Rough figures, taken from calculations and perturbed at random

approximate r2SCAN gives diffusion of the Sb_As-V_As complex in zinc-blende AlAs (1- charge state) an E_m (3D) of 2.38 eV.
approximate r2SCAN gives Sb migration by the interstitial mechanism in GeO2 [P3121] (α-quartz, charge +3) a migration barrier along [0 0 1] of 0.73 eV.
approximate HSE06 predicts that boron interstitial migration in zircon-type ZrSiO4 (3+ charge state) has a migration barrier along [0 0 1] of 0.42 eV.